Values estimated by a neural network

ML-DD-r2SCANH with spin-orbit coupling gives Te2SO6 (P2_12_12, No. 18) a DD-r²SCANH direct–fundamental gap difference Eg,dir − Eg of 0.070 eV. ML-DD-r2SCANH with spin-orbit coupling predicts that Mg15Sn2Te3S14 (R-3, No. 148) has a DD-r²SCANH direct–fundamental gap difference Eg,dir − Eg of 0.323 eV. ML-DD-r2SCANH with spin-orbit coupling gives GaKF4 (P2_13, No. 198) a DD-r²SCANH direct–fundamental gap difference Eg,dir − Eg of 0.003 eV. ML-DD-r2SCANH with spin-orbit coupling predicts that VGaAg3Se5 (P-43m, No. 215) has a DD-r²SCANH direct–fundamental gap difference Eg,dir − Eg of 0.118 eV.